Machine-learning estimates, not calculations

Compound, Space group, Case, Method, Result
monoclinic HfO2, P21/c, C interstitial in the first coordination shell of the K_i defect, estimated HSE06, binding energy of the +3 complex -0.03 eV
4H-SiC, -, antimony substituting for carbon beside carbon on the silicon site, surrogate HSE06, binding energy associated with C_Si(0) + Sb_C(+1) + e⁻ → C_Si–Sb_C(0) 1.78 eV
quartz-type GeO2, -, "complex of an extra, interstitial N atom and a Na_i interstitial", ML-predicted HSE06, binding energy of the neutral pair 3.57 eV
"zircon, ZrSiO4", -, F_O-Zn_Si pair, ML-HSE06, fixed-charge binding energy for F_O(+1) + Zn_Si(+1) → F_O–Zn_Si(+2) 0.56 eV
diamond (C), -, interstitial N and Fe at an interstitial site side by side, ML-HSE06, binding energy (positive if they attract) (Fe_i(+1) + N_i(0) → Fe_i–N_i(+1)) 2.98 eV
orthorhombic Si2N2O, -, Ga-on-O substitution with substitutional C on the N site as its nearest neighbour, ML-predicted HSE06, charge-neutral pair binding energy 1.5 eV
BN, F-43m, La_B-Cu_i pair, surrogate HSE06, Fermi-level-dependent binding energy at the conduction band's bottom 1.13 eV
monoclinic ZrO2, P21/c, Cd on Zr's site next to Se on O's site, ML-estimated HSE06, binding energy (positive if they attract) (Cd_Zr(-2) + Se_O(+2) → Cd_Zr–Se_O(0)) 1.82 eV
sapphire (Al2O3), -, As on Al's site next to Mg on Al's site, estimated HSE06, binding energy associated with As_Al(-2) + Mg_Al(-1) → As_Al–Mg_Al(-3) -0.63 eV
hafnon (HfSiO4), -, As at a Hf site next to a Si vacancy, estimated HSE06, complex binding energy with E_F at the valence band's top 0.38 eV
rock-salt MgO, -, Y in place of one Mg atom beside an Al atom occupying a Mg site, ML-estimated HSE06, reaction energy gain for Al_Mg(+1) + Y_Mg(0) + e⁻ → Al_Mg–Y_Mg(0) 0.46 eV
anatase TiO2, -, Sn on the Ti sublattice adjacent to Ca at a site normally held by Ti, ML-predicted HSE06, binding energy in the neutral charge state 0.1 eV
wurtzite GaN, -, Si on N's site next to a vacancy of Ga, ML-HSE06, energy released by the reaction Si_N(+3) + v_Ga(+1) → Si_N–v_Ga(+4) 7.74 eV
hexagonal La2O3, -, Cl at an O site paired with Y at a La site, estimated HSE06, energy gain upon Cl_O(+3) + Y_La(0) → Cl_O–Y_La(+3) 0.42 eV
Si-I, -, Pt_Si-Si_i pair, estimated HSE06, association energy for Pt_Si(-1) + Si_i(0) → Pt_Si–Si_i(-1) 2.42 eV
rhombohedral perovskite LaAlO3, -, Si on Al's site next to Ta on Al's site, ML-estimated HSE06, binding energy (positive if they attract) (Si_Al(+1) + Ta_Al(0) → Si_Al–Ta_Al(+1)) 0.17 eV
litharge-type SnO, -, N substituting for O next to a Li_i interstitial, estimated HSE06, "binding energy, neutral complex from neutral partners 1.06 eV"
β-Ga2O3, -, Mo on Ga's site next to interstitial Cr, surrogate HSE06, association energy for Mo_Ga(0) + Cr_i(+1) → Mo_Ga–Cr_i(+1) 0.45 eV
HfZrO4, Pc, "1NN complex of Li on the Zr sublattice with B on the Zr sublattice, an ordered alloy", ML-estimated HSE06, binding energy at E_F = mid-gap 0.17 eV
alpha-quartz SiO2, P3221, Cr_i-K_i complex, ML-predicted HSE06, fixed-charge binding energy for Cr_i(0) + K_i(-1) → Cr_i–K_i(-1) 1.03 eV
2H-AlN, -, Lu on Al's site next to P on N's site, ML-HSE06, binding energy (positive if they attract) (Lu_Al(0) + P_N(+1) → Lu_Al–P_N(+1)) 0.15 eV
rutile SnO2, -, silicon at an oxygen site beside a Se_O substitution, surrogate HSE06, binding energy with the Fermi level at mid-gap 0.9 eV
bixbyite In2O3, -, B_In-F_i pair, ML-predicted HSE06, energy released by the reaction B_In(0) + F_i(0) → B_In–F_i(0) 0.83 eV
beta-Si3N4, P63/m, As at a site normally held by Si as a nearest neighbour of O at a site normally held by N, surrogate HSE06, charge-conserving binding energy for As_Si(-1) + O_N(+1) → As_Si–O_N(0) 2.65 eV